Machine-learning estimates, not calculations

At the surrogate r2SCAN+rVV10 level, tetragonal Cu₂S(101) grown on tetragonal CaHBr(001) shows an ideal work of separation of 0.25 J/m².
According to surrogate r2SCAN+rVV10, hexagonal Ta₄AlC₃(0001) grown on TiSi₂(001) [Cmcm] has an ideal work of separation of 4.35 J/m².
At the surrogate r2SCAN+rVV10 level, tetragonal NbGa₃(112) grown on orthorhombic PtGe₂(010) shows an ideal work of separation of 2.18 J/m².
At the surrogate r2SCAN+rVV10 level, cubic Mo₃Ge(110) grown on rhombohedral CsGeI₃(112̄0) (remark: this method failed a lab check: work of separation) shows an ideal work of separation of 2.04 J/m².
According to surrogate r2SCAN+rVV10, I4/mmm Hf3Te2(001) on I41md NbAs(001) has an ideal work of separation of 1.82 J/m².
At the surrogate r2SCAN+rVV10 level, F-43m ZnTe(110) on Pnma LaGaO3(100) shows an ideal work of separation of 0.69 J/m².
According to surrogate r2SCAN+rVV10, cubic Ag₃PO₄(110) grown on orthorhombic SrZrO₃(001) has an ideal work of separation of 1.5 J/m².
According to surrogate r2SCAN+rVV10, orthorhombic AgCuS(010) grown on orthorhombic LaYO₃(100) has an ideal work of separation of 0.77 J/m².
According to surrogate r2SCAN+rVV10, Fm-3m Pd(111) on Pm-3m AuZn(100) has an ideal work of separation of 3.71 J/m².
At the surrogate r2SCAN+rVV10 level, Pa-3 PdAs2(110) on Cmcm VB(010) shows an ideal work of separation of 3.58 J/m².
According to surrogate r2SCAN+rVV10, hexagonal CdS(101̄0) grown on tetragonal HgCdTe₂(001) [zincblende (100)] has an ideal work of separation of 0.34 J/m².
According to surrogate r2SCAN+rVV10, Pm-3m ZrRu(111) on Pm-3m NdHg(110) has an ideal work of separation of 3.11 J/m².
At the surrogate r2SCAN+rVV10 level, cubic InP(110) grown on rhombohedral B₆P(101̄1) shows an ideal work of separation of 2.28 J/m².
At the surrogate r2SCAN+rVV10 level, cubic Pd(100) grown on orthorhombic SrSnO₃(001) (remark: this method failed a lab check: work of separation) shows an ideal work of separation of 1.76 J/m².
At the surrogate r2SCAN+rVV10 level, cubic Pb(110) grown on cubic Ge(111) (remark: this method failed a lab check: work of separation) shows an ideal work of separation of 1.4 J/m².
At the surrogate r2SCAN+rVV10 level, cubic Nb₃Ge(100) grown on monoclinic CoGe(001) shows an ideal work of separation of 4.53 J/m².
According to surrogate r2SCAN+rVV10, SiC(111)B [F4̄3m] grown on tetragonal HfO₂(101) has an ideal work of separation of 2.67 J/m².
According to surrogate r2SCAN+rVV10, tetragonal NbAs(101) grown on hexagonal InN(0001)B (remark: this method failed a lab check: work of separation) has an ideal work of separation of 2.62 J/m².
At the surrogate r2SCAN+rVV10 level, hexagonal C(0001) grown on hexagonal Hf(101̄1) shows an ideal work of separation of 1.26 J/m².
According to surrogate r2SCAN+rVV10, Pm-3m Pd3Sn(111) on P-3m1 Ba3MgNb2O9(0001) (remark: this method failed a lab check: work of separation) has an ideal work of separation of 1.15 J/m².
At the surrogate r2SCAN+rVV10 level, Fm-3m Th(111) on P213 CoSi(111) shows an ideal work of separation of 4.25 J/m².
According to surrogate r2SCAN+rVV10, cubic Rb₂PtCl₆(111) grown on cubic Si(111) has an ideal work of separation of 1.4 J/m².
At the surrogate r2SCAN+rVV10 level, cubic CoAl(110) grown on tetragonal Y₂BiO₂(103) shows an ideal work of separation of 1.75 J/m².
According to surrogate r2SCAN+rVV10, cubic Pd(111) grown on hexagonal WN(101̄0) has an ideal work of separation of 2.42 J/m².